compound, space group, functional, static dielectric constant ε_0
K2TiOS2, No. 33, ML-r²SCAN, 8.2
Ba5MnN5, No. 12, ML-r2SCANh, 20.8
Li4Ca3Cd3Cl6O5, No. 2, ML-r²SCAN, 9.4
CdSnO2(OH)2, C2/m, ML-r²SCAN, 8.4
MnInGaAlO6, No. 1, ML-r²SCAN, 13.3
ZnMnTe2, No. 156, ML-r2SCAN and PBEsol+U, 10.4
MgCoO3, No. 2, ML-r2SCAN+U and HSE06, 11.8
Na3NbOS3, No. 36, ML-r²SCAN, 6.9
Ra2SrMoO6, No. 87, ML-r2SCAN+U and HSE06, 31.1
Ta3SCl7, P21/c, ML-r2SCAN and r2SCAN+rVV10, 7.1
KClO4, P-1, ML-r²SCAN, 4.93
RbLi6Ta4Al3O18, Pm, ML-r²SCAN, 18.0
Cu4GeO4, No. 88, ML-r²SCAN, 9.0
NaSmPdO3, No. 12, ML-HSE06, 13.6
Cd6In2Te7SeS, No. 146, ML-r2SCAN and r2SCAN+rVV10, 10.8
ISb2O4Cl, No. 123, ML-r2SCAN and PBEsol, 31.9